Output of a DFT surrogate for known or invented materials:

With ML-r2SCAN+rVV10 with HSE06 band edges, we obtain for YTaO4(001) (P2/c) deposited on CsAgO(110) (I4/m) a valence-band edge of YTaO4 above that of CsAgO of -2.2 eV.

Calculations on LaCa2InO4 (P-3m1) with ML-r²SCAN yield a hole effective mass of 1.4 mₑ.

With ML-G0W0 with spin-orbit coupling, we obtain for Cd2Ga2O5 (C2) an estimated energy gap of 2.8 eV.

With ML-HSE06, we obtain for the (001) surface of AgMg2InSe4 (I-42m) (from the bulk band edges) an ionization energy of 7.3 eV.

With ML-r²SCAN, we obtain for MgGa2GeO6 (C2/c) an effective mass of electrons of 0.3 mₑ.

With ML-r²SCAN, we obtain for Al6WO12 (R-3) an ε_∞ of 3.9.

With ML-r²SCAN, we obtain for amorphous Si0.654C0.154N0.192:H (22 at.% H, 2.526 g/cm3) (remark: a learned potential made the glass) a static dielectric constant ε_0 of 13.

With ML-r2SCAN+rVV10, we obtain for C10H13Ti3O6 (P1) a hole effective mass of 14 mₑ.